ML-DFT (r2SCAN) gives tetragonal ScNO4 (I41/amd) a mean κ_lat at 300 K with no phonon–isotope scattering (r2SCAN phonon BTE) of 6.5 W/m·K.

ML-r2SCAN+rVV10 gives ReTeSe (F-43m) (temperature: 300) a mean κ_lat at 300 K with no phonon–isotope scattering (r2SCAN phonon BTE) of 12.1 W/m·K.

ML-r2SCAN+rVV10 predicts that triclinic Li2Mg2Cd4Te5S2 (P-1) (calculated at 300 K) has an isotope-pure lattice thermal conductivity (LTC) of 2.16 W/m·K.

ML-DFT (r2SCAN) predicts that monoclinic Y2OS2 (P21/c) (calculated at 300 K) has an isotope-pure lattice thermal conductivity (LTC) of 4.1 W/m·K.

ML-DFT (r2SCAN) gives AlMoO3 (R-3) a mean κ_lat at 300 K with no phonon–isotope scattering (r2SCAN phonon BTE) of 24.1 W/m·K.

ML-DFT (r2SCAN) gives orthorhombic Rb2Li3AlO4 (Ibam) (calculated at 300 K) an isotope-pure lattice thermal conductivity (LTC) of 3.08 W/m·K.

ML-DFT (r2SCAN) gives GaGe2Si4Sb (I-4) (temperature: 300) a mean κ_lat at 300 K with no phonon–isotope scattering (r2SCAN phonon BTE) of 55 W/m·K.

ML-DFT (r2SCAN) predicts that tetragonal SrMgPF (P4/nmm) (calculated at 300 K) has an isotope-pure lattice thermal conductivity (LTC) of 6.0 W/m·K.

ML-DFT (r2SCAN) predicts that Rb3P6N11 (P4132) (at 300 K) has an isotope-pure lattice thermal conductivity (LTC) of 2.64 W/m·K.

ML-r2SCAN+rVV10 gives tetragonal Mg3VS4 (I4/mmm) (temperature: 300) a mean κ_lat at 300 K with no phonon–isotope scattering (r2SCAN phonon BTE) of 18.0 W/m·K.

ML-DFT (r2SCAN) predicts that tetragonal In2Ga3N5 (P42/mmc) (calculated at 300 K) has an isotope-pure lattice thermal conductivity (LTC) of 28.5 W/m·K.

ML-DFT (r2SCAN) gives ScSnSbO6 (P312) (at 300 K) an isotope-pure lattice thermal conductivity (LTC) of 17.0 W/m·K.

ML-DFT (r2SCAN) predicts that RbCrP2Se4S3 (C2) has a mean κ_lat at 300 K with no phonon–isotope scattering (r2SCAN phonon BTE) of 0.56 W/m·K.

ML-DFT (r2SCAN) predicts that monoclinic Te4O7 (P2/m) (temperature: 300) has a mean κ_lat at 300 K with no phonon–isotope scattering (r2SCAN phonon BTE) of 1.56 W/m·K.

ML-DFT (r2SCAN) gives monoclinic NiW23N48 (C2) (calculated at 300 K) an isotope-pure lattice thermal conductivity (LTC) of 5.5 W/m·K.

ML-DFT (r2SCAN) predicts that triclinic Sc7C3Se3O6F3 (P-1) (calculated at 300 K) has an isotope-pure lattice thermal conductivity (LTC) of 2.91 W/m·K.